Approximate values from a learned model (not simulated directly):

| Crystal | Symmetry | Method | Remark | Result |
|---|---|---|---|---|
| CsBiCdBr6 | P312, No. 149 | ML-r2SCAN shifted to the HSE06 gap + SOC | - | η_max of an ideal 0.5 μm thick solar cell (direct transitions only) 1.9 % |
| FrAs4O6Br | P6/mmm, No. 191 | ML-r2SCAN+rVV10 shifted to the HSE06 gap | - | birefringence Δn at 589 nm 0.165 |
| TiOS | P2_13, No. 198 | ML-DFT-r2SCAN | - | phonon free energy F_ph(200 K) 50.4 meV/atom |
| Zn2SeS | P4/nmm, No. 129 | ML-DFT-r2SCAN | - | modulus of elasticity 74 GPa |
| Ba4IrO6 | R-3c | ML-DFT-HSE06 | - | estimated electronic band gap E_g with SOC included 1.41 eV |
| Y6Ge2PCl3 | P-6m2, No. 187 | ML-DFT-r2SCAN | - | v_m 3.30 km s⁻¹ |
| Zn3Sb2PCl21 | P21 | ML-r2SCAN + SOC | - | conduction-band spin splitting 0.0 meV |
| Ca(111) coating on LiAlO2(100) | - | ML-r2SCAN+rVV10 | this method failed a lab check | adhesion work (no more than twice the surface energy of the metal) 0.53 J/m^2 |
| NaCd3Br7 | Cmcm | ML-r2SCAN+rVV10 | - | electron effective mass m_e* along the c direction 0.32 mₑ |
| Ta2Mn4Te3Se6 | P-1, No. 2 | ML-r2SCAN+U | - | net magnetization 0.000 Bohr magnetons per atom |
| MnIrAs6 | C2/m, No. 12 | ML-DFT-r2SCAN | - | P(E_F) -67 % |
| SrCa2Sn3Te6 | C2/m, No. 12 | ML-r2SCAN+rVV10 | - | Poisson's ratio 0.249 |
| Co4RhV3 | C2/m, No. 12 | ML-DFT-r2SCAN | - | cell volume per atom 11.8 Å^3/atom |
| TiNiGaZn | F-43m, No. 216 | ML-DFT-r2SCAN | - | T_vis of a 10 nm film 29.0 % |
| TlYTe4 | P4/nbm, No. 125 | ML-DFT-HSE06 | - | estimated electronic band gap E_g with SOC included 0.41 eV |
| PtGaF6 | P-1 | ML-DFT-r2SCAN | - | ZPE 54.4 meV/atom |